Machine-learning estimates, not calculations

ML-estimated HSE06 run on Sc2O3 (Ia-3), interstitial Mo diffusion, bixbyite, charge +2 finished: diffusion barrier = 2.19 eV
ML-estimated HSE06 run on zinc-blende ZnSe, Te_int in the 0 charge state finished: migration barrier = 0.75 eV